Q: What does ML-HSE06 + SOC give for the In$_{0.1875}$Al$_{0.0625}$Ga$_{0.75}$As/Al$_{0.875}$In$_{0.125}$P heterojunction, strained to InP (001) (remark: this method failed a lab check)?
A: The CBM of the second layer relative to the first layer is 0.21 eV.

Task: estimate the ML-HSE06 + SOC result for the In$_{0.3125}$Ga$_{0.6875}$As$_{0.75}$P$_{0.25}$/AlP$_{0.875}$As$_{0.125}$ heterojunction, strained to AlAs (110) (remark: this method failed a lab check).
Answer: CBM of the second layer relative to the first layer -0.05 eV

Q: What does ML-HSE06 + SOC give for Si0.46875Ge0.53125/Si on GaAs(110) (remark: this method failed a lab check)?
A: The CBM of the second layer relative to the first layer is -0.32 eV.

Q: What does ML-HSE06 + SOC give for GaAs0.4375P0.5625/GaP0.625Sb0.375 on GaAs(001) (remark: this method failed a lab check)?
A: The CBM of the second layer relative to the first layer is 0.10 eV.

Task: estimate the ML-HSE06 + SOC result for the Al$_{0.9375}$Ga$_{0.0625}$As$_{0.5625}$P$_{0.4375}$/GaP$_{0.0625}$As$_{0.9375}$ heterojunction, strained to GaAs (001) (remark: this method failed a lab check).
Answer: CBM of the second layer relative to the first layer 0.12 eV

Task: estimate the ML-HSE06 + SOC result for the Ga$_{0.5625}$In$_{0.4375}$As/In$_{0.25}$Al$_{0.75}$As$_{0.375}$P$_{0.625}$ heterojunction, strained to InP (110) (remark: this method failed a lab check).
Answer: CBM of the second layer relative to the first layer 0.60 eV

Q: What does ML-HSE06 + SOC give for the Ga$_{0.8125}$Al$_{0.1875}$As/MgS heterojunction, strained to GaAs (001) (remark: this method failed a lab check)?
A: The CBM of the second layer relative to the first layer is 0.35 eV.

Q: What does ML-HSE06 + SOC give for the In$_{0.75}$Al$_{0.25}$As$_{0.75}$Sb$_{0.25}$/Cd$_{0.4375}$Hg$_{0.5625}$S heterojunction, strained to GaAs (001) (remark: this method failed a lab check)?
A: The CBM of the second layer relative to the first layer is -0.82 eV.

Q: What does ML-HSE06 + SOC give for the Al$_{0.9375}$In$_{0.0625}$Sb/In$_{0.6875}$Al$_{0.125}$Ga$_{0.1875}$As$_{0.6875}$Sb$_{0.3125}$ heterojunction, strained to GaSb (001) (remark: this method failed a lab check)?
A: The CBM of the second layer relative to the first layer is -1.10 eV.

Q: What does ML-HSE06 + SOC give for the Cd$_{0.6875}$Zn$_{0.3125}$Se/Mg$_{0.5}$Zn$_{0.5}$Se heterojunction, strained to InAs (001) (remark: this method failed a lab check)?
A: The CBM of the second layer relative to the first layer is 0.74 eV.

Q: What does ML-HSE06 + SOC give for Ge/Al0.6875Ga0.3125As on CdS0.6875Se0.3125(001) (remark: this method failed a lab check)?
A: The CBM of the second layer relative to the first layer is 0.49 eV.

Q: What does ML-HSE06 + SOC give for the Al$_{0.75}$In$_{0.25}$As/AlAs heterojunction, strained to InP (001) (remark: this method failed a lab check)?
A: The CBM of the second layer relative to the first layer is -0.19 eV.

Task: estimate the ML-HSE06 + SOC result for the Al$_{0.5}$Ga$_{0.5}$As$_{0.125}$P$_{0.875}$/In$_{0.9375}$Ga$_{0.0625}$As$_{0.25}$P$_{0.75}$ heterojunction, strained to GaSb (110) (remark: this method failed a lab check).
Answer: CBM of the second layer relative to the first layer -0.19 eV

Q: What does ML-HSE06 + SOC give for ZnS0.5625Se0.125Te0.3125/In0.5625Ga0.4375As0.0625P0.9375 on GaAs(001) (remark: this method failed a lab check)?
A: The CBM of the second layer relative to the first layer is -0.21 eV.

Task: estimate the ML-HSE06 + SOC result for the InAs/Al$_{0.9375}$In$_{0.0625}$Sb heterojunction, strained to ZnS$_{0.25}$Te$_{0.75}$ (110) (remark: this method failed a lab check).
Answer: CBM of the second layer relative to the first layer 0.92 eV

Task: estimate the ML-HSE06 + SOC result for the In$_{0.125}$Ga$_{0.875}$As$_{0.9375}$P$_{0.0625}$/InP$_{0.5625}$As$_{0.4375}$ heterojunction, strained to InP (001) (remark: this method failed a lab check).
Answer: CBM of the second layer relative to the first layer -0.05 eV

Task: estimate the ML-HSE06 + SOC result for the Ge/Sn$_{0.0625}$Si$_{0.9375}$ heterojunction, strained to Ge (110) (remark: this method failed a lab check).
Answer: CBM of the second layer relative to the first layer -0.37 eV

Q: What does ML-HSE06 + SOC give for the Ga$_{0.375}$In$_{0.625}$As/Al$_{0.625}$Ga$_{0.375}$As$_{0.1875}$Sb$_{0.8125}$ heterojunction, strained to GaSb (001) (remark: this method failed a lab check)?
A: The CBM of the second layer relative to the first layer is 1.27 eV.

Task: estimate the ML-HSE06 + SOC result for In0.75Ga0.25P/Si0.03125Ge0.96875 on In0.375Ga0.625As(001) (remark: this method failed a lab check).
Answer: CBM of the second layer relative to the first layer -0.19 eV

Task: estimate the ML-HSE06 + SOC result for the Ge/Ga$_{0.625}$In$_{0.375}$P heterojunction, strained to Si$_{0.4375}$Ge$_{0.5625}$ (001) (remark: this method failed a lab check).
Answer: CBM of the second layer relative to the first layer 0.15 eV

Q: What does ML-HSE06 + SOC give for the In$_{0.0625}$Al$_{0.5625}$Ga$_{0.375}$Sb/CdTe$_{0.25}$S$_{0.75}$ heterojunction, strained to InP (001) (remark: this method failed a lab check)?
A: The CBM of the second layer relative to the first layer is -0.92 eV.

Q: What does ML-HSE06 + SOC give for In0.4375Ga0.5625As0.25P0.75/In0.6875Al0.0625Ga0.25As0.75P0.25 on AlAs0.5P0.5(001) (remark: this method failed a lab check)?
A: The CBM of the second layer relative to the first layer is -0.39 eV.

Q: What does ML-HSE06 + SOC give for the Al$_{0.5625}$Ga$_{0.4375}$As$_{0.875}$Sb$_{0.125}$/Al$_{0.4375}$Ga$_{0.5625}$As$_{0.5}$Sb$_{0.5}$ heterojunction, strained to In$_{0.375}$Ga$_{0.625}$As (001) (remark: this method failed a lab check)?
A: The CBM of the second layer relative to the first layer is 0.16 eV.

Q: What does ML-HSE06 + SOC give for the ZnSe/In$_{0.9375}$Al$_{0.0625}$As$_{0.75}$P$_{0.25}$ heterojunction, strained to Ge (110) (remark: this method failed a lab check)?
A: The CBM of the second layer relative to the first layer is -0.48 eV.